According to ML-r2SCAN+rVV10, amorphous Ta86Sc14 oxide (remark: a learned potential made the glass) has an elastic modulus of 95 GPa.

According to ML-r2SCAN+rVV10, amorphous SiSrZrAlON (12.9 at.% Si, 12.4 at.% Sr, 10.3 at.% Zr, 7.3 at.% Al, 32 at.% O and 25.1 at.% N) (remark: a learned potential made the glass) has an elastic modulus of 102 GPa.

At the ML-r2SCAN+rVV10 level, amorphous In55Bi45 oxide (remark: a learned potential made the glass) shows an elastic modulus of 64 GPa.

According to ML-r2SCAN+rVV10, amorphous titanium aluminum lanthanum oxide (Al/(Ti+Al+La) = 0.23, La/(Ti+Al+La) = 0.15) (remark: a learned potential made the glass) has an elastic modulus of 120 GPa.

According to ML-r2SCAN+rVV10, amorphous Ti-H-Si-B (23 at.% H, 20 at.% Si and 12 at.% B, balance Ti, mass density 1.778 g cm⁻³) (remark: a learned potential made the glass) has an elastic modulus of 121 GPa.

At the ML-r2SCAN+rVV10 level, amorphous tellurium zirconium niobium oxide (Zr/(Te+Zr+Nb) = 0.23, Nb/(Te+Zr+Nb) = 0.19) (remark: a learned potential made the glass) shows an elastic modulus of 59 GPa.

According to ML-r2SCAN+rVV10, amorphous HfZrON (29.2 at.% Hf, 6.8 at.% Zr, 48 at.% O and 16 at.% N) (remark: a learned potential made the glass) has an elastic modulus of 158 GPa.

At the ML-r2SCAN+rVV10 level, amorphous As62Ga8Se30 (remark: a learned potential made the glass) shows an elastic modulus of 25.1 GPa.

According to ML-r2SCAN+rVV10, amorphous bismuth magnesium niobium oxide (Mg/(Bi+Mg+Nb) = 0.32, Nb/(Bi+Mg+Nb) = 0.04) (remark: a learned potential made the glass) has an elastic modulus of 56 GPa.

At the ML-r2SCAN+rVV10 level, amorphous tin aluminum gallium oxide (Al/(Sn+Al+Ga) = 0.31, Ga/(Sn+Al+Ga) = 0.23) (remark: a learned potential made the glass) shows an elastic modulus of 140 GPa.

According to ML-r2SCAN+rVV10, amorphous aluminum lithium magnesium oxide (Li/(Al+Li+Mg) = 0.24, Mg/(Al+Li+Mg) = 0.22) (remark: a learned potential made the glass) has an elastic modulus of 119 GPa.

At the ML-r2SCAN+rVV10 level, amorphous Te-As-S-Lu (18 at.% As, 13 at.% S and 12 at.% Lu, balance Te) (remark: a learned potential made the glass) shows an elastic modulus of 22.5 GPa.

At the ML-r2SCAN+rVV10 level, amorphous Zr88Al10La2 oxide (remark: a learned potential made the glass) shows an elastic modulus of 140 GPa.

At the ML-r2SCAN+rVV10 level, amorphous tin phosphorus indium aluminum oxide (P/(Sn+P+In+Al) = 0.32, In/(Sn+P+In+Al) = 0.22, Al/(Sn+P+In+Al) = 0.13) (remark: a learned potential made the glass) shows an elastic modulus of 89 GPa.

At the ML-r2SCAN+rVV10 level, amorphous hafnium zinc yttrium boron oxide (Zn/(Hf+Zn+Y+B) = 0.28, Y/(Hf+Zn+Y+B) = 0.1, B/(Hf+Zn+Y+B) = 0.07) (remark: a learned potential made the glass) shows an elastic modulus of 125 GPa.

According to ML-r2SCAN+rVV10, amorphous aluminum silicon phosphorus oxide (Si/(Al+Si+P) = 0.37, P/(Al+Si+P) = 0.07) (remark: a learned potential made the glass) has an elastic modulus of 96 GPa.

According to ML-r2SCAN+rVV10, amorphous C-Nb-N (44 at.% Nb and 6 at.% N, balance C, mass density 2.716 g cm⁻³) (remark: a learned potential made the glass) has an elastic modulus of 297 GPa.

According to ML-r2SCAN+rVV10, amorphous In56Sn27Zn13Se4 oxide (remark: a learned potential made the glass) has an elastic modulus of 110 GPa.

At the ML-r2SCAN+rVV10 level, amorphous Te-Ge-Se (35 at.% Ge and 17 at.% Se, balance Te) (remark: a learned potential made the glass) shows an elastic modulus of 21.4 GPa.

At the ML-DFT (r2SCAN) level, Zr-Ni-Al glass (29 at.% Ni and 11 at.% Al, balance Zr) (remark: a learned potential made the glass; the modulus is about 15% above a fully relaxed glass's) shows an elastic modulus of 84 GPa.

At the ML-r2SCAN+rVV10 level, amorphous silicon aluminum boron oxide (Al/(Si+Al+B) = 0.2, B/(Si+Al+B) = 0.08) (remark: a learned potential made the glass) shows an elastic modulus of 68 GPa.

According to ML-r2SCAN+rVV10, amorphous Nb-Ta-O (cation ratio Nb:Ta = 88:12) (remark: a learned potential made the glass) has an elastic modulus of 67 GPa.

At the ML-r2SCAN+rVV10 level, amorphous silicon aluminum tungsten titanium oxide (Al/(Si+Al+W+Ti) = 0.13, W/(Si+Al+W+Ti) = 0.12, Ti/(Si+Al+W+Ti) = 0.11) (remark: a learned potential made the glass) shows an elastic modulus of 60 GPa.

At the ML-r2SCAN+rVV10 level, amorphous zinc magnesium indium oxide (Mg/(Zn+Mg+In) = 0.33, In/(Zn+Mg+In) = 0.11) (remark: a learned potential made the glass) shows an elastic modulus of 102 GPa.

According to ML-r2SCAN+rVV10, amorphous Al52Ti40Ge8 oxide (remark: a learned potential made the glass) has an elastic modulus of 136 GPa.

According to ML-r2SCAN+rVV10, amorphous Sb39Ag6Se55 (remark: a learned potential made the glass) has an elastic modulus of 20.9 GPa.

According to ML-r2SCAN+rVV10, amorphous tantalum aluminum oxide (Ta$_{0.91}$Al$_{0.09}$O$_{2.41}$) (remark: a learned potential made the glass) has an elastic modulus of 91 GPa.

According to ML-r2SCAN+rVV10, amorphous germanium boron titanium zirconium oxide (B/(Ge+B+Ti+Zr) = 0.17, Ti/(Ge+B+Ti+Zr) = 0.08, Zr/(Ge+B+Ti+Zr) = 0.03) (remark: a learned potential made the glass) has an elastic modulus of 42.8 GPa.

At the ML-r2SCAN+rVV10 level, amorphous Te-Ge-Ba (20 at.% Ge and 7 at.% Ba, balance Te) (remark: a learned potential made the glass) shows an elastic modulus of 20.7 GPa.

At the ML-r2SCAN+rVV10 level, amorphous AlCaSiON (25.9 at.% Al, 14.1 at.% Ca, 4 at.% Si, 46.5 at.% O and 9.5 at.% N) (remark: a learned potential made the glass) shows an elastic modulus of 114 GPa.

At the ML-r2SCAN+rVV10 level, amorphous tin titanium zinc oxide (Ti/(Sn+Ti+Zn) = 0.25, Zn/(Sn+Ti+Zn) = 0.19) (remark: a learned potential made the glass) shows an elastic modulus of 122 GPa.

At the ML-r2SCAN+rVV10 level, amorphous S-Se-Ge-Sn (22 at.% Se, 5 at.% Ge and 3 at.% Sn, balance S) (remark: a learned potential made the glass) shows an elastic modulus of 10.7 GPa.